Machine-learning estimates, not calculations

When substitutional O neighboring a vanadium interstitial defect in carbon [Fd-3m] is calculated with surrogate HSE06, the E_bind (positive = bound) for (O_C–vanadium_i)[+1] from O_C[0] + vanadium_i[+1] is 4.25 eV.
When Ca on Si's site next to P on Si's site in β-Si3N4 [P63/m] is calculated with surrogate HSE06, the E_bind (positive = bound) for (Ca_Si–P_Si)[+1] from Ca_Si[0] + P_Si[+1] is 0.84 eV.
We ran surrogate HSE06 on a Lu substitutional on In neighboring a Mn interstitial defect (Lu_In–Mn_i) in bixbyite indium(III) oxide (remark: shallow levels aren't counted) and found that its (+3/+2) defect level above the top of the valence band is 1.28 eV.
When a Mg substitutional on Ga neighboring a P substitutional on O (Mg_Ga–P_O) in β-gallium(III) oxide [C2/m] is calculated with ML-estimated HSE06 (remark: shallow levels aren't counted), the (0/-1) defect level above the top of the valence band is 3.06 eV.
When interstitial Ag diffusion in α-quartz silica (doubly positive) is calculated with ML-estimated r2SCAN, the migration barrier is 0.25 eV.
We ran ML-predicted HSE06 on a Ga substitutional on Zr neighboring a Mn substitutional on Hf (Ga_Zr–Mn_Hf) in ordered Hf0.5Zr0.5O2 [Pc] (ordered mixed crystal) and found that its E_bind (positive = bound) for neutral pair from neutral constituents is 0.55 eV.
We ran estimated HSE06 on a P vacancy neighboring a Ni interstitial defect (V_P–Ni_i) in indium phosphide and found that its E_bind (positive = bound) for neutral pair from neutral constituents is 1.02 eV.
When an Al substitutional on Hf neighboring a Cu interstitial defect (Al_Hf–Cu_i) in m-hafnia is calculated with ML-predicted HSE06, the E_bind (positive = bound) for (Al_Hf–Cu_i)[-2] from Al_Hf[-1] + Cu_i[-1] is 0.47 eV.